Learned estimates of DFT results for possibly hypothetical materials (not first-principles results)

When C15H20O3 (space group P-1, no. 2) is calculated with ML-r2SCAN+rVV10, the modulus of rigidity is 5.6 GPa.
When the Cd vacancy in CsHoCdSe3 (space group Cmcm, no. 63) (under the most favorable growth conditions for the defect) is calculated with ML-r2SCAN+rVV10 with HSE06 band edges (remark: further charges may be stable), the formation energy with the Fermi level at midgap is 0.26 eV.
When OsRe deposited on Al2O3, interfacial oxygen 4.5 nm⁻² is calculated with ML-DFT (r2SCAN) (remark: a learned potential made the glass), the work of separation W_sep without relaxation is 1.70 J/m².
When crystalline Ti3ScN4 deposited on ZrO2 is calculated with ML-DFT (r2SCAN) (remark: a learned potential made the glass; this method failed a lab check), the effective work function of the metal on the dielectric is 3.63 eV.
We ran ML-DFT (r2SCAN) on Sc8MgZr2 (space group C2/m, no. 12) and found that its plasma energy ħω_p (r2SCAN) is 1.58 eV.
When the Mo2NiC2 (001) surface (space group Immm, no. 71) is calculated with an ML model of the study of adsorption in HSE06+D4 (starting from r2SCAN's structures), the hydrogen adsorption energy E_ads at the HSE06-D4 level is -0.66 eV.
When amorphous SiO2/HfO2 with an oxide layer of 75% La and 25% Pb is calculated with ML-DFT (r2SCAN) (remark: a learned potential made the glass; this method failed a lab check; the HfO2 is largely crystalline), the Vth shift is -0.739 V.
When TiSSe4 (space group C2/m) is calculated with ML-r2SCAN+rVV10, the predicted band gap is 0.04 eV.
We ran ML-r2SCAN+U on Na2AgMnF5 (space group Pm, no. 6) (remark: without LO-TO splitting) and found that its top zone-centre optical mode is 438 cm^-1.
We ran ML-r2SCAN+rVV10 on Ga4As3P (space group P-43m, no. 215) and found that its bulk modulus B is 78 GPa.
When the RbLuCuS3 (100) surface (space group Cmcm, no. 63) is calculated with ML-DFT (r2SCAN), the vacuum work function is 4.54 eV.
We ran ML-r2SCAN+D3 on a-As41Ge25Sb20Si14 (remark: a learned potential made the glass) and found that its formation energy per atom (ΔEf) is -0.02 eV atom⁻¹.
When the Ca2AlO3Br bilayer is calculated with ML-r2SCAN+rVV10 (remark: this method failed a lab check), the interlayer separation energy is 0.306 J/m².
We ran ML-DFT (r2SCAN) on the H21C17N13O12 (001) surface (space group P2_1, no. 4) and found that its surface energy per unit area is 0.12 J/m².
When amorphous La67Al33 oxide is calculated with ML-r2SCAN with HSE06's shift (remark: a learned potential made the glass; this method failed a lab check), the predicted Tauc band gap is 5.33 eV.
We ran ML-DFT (PBEsol) on FeNi3 (space group C2/m) and found that its ρ(300 K) is 2.21 μΩ-cm.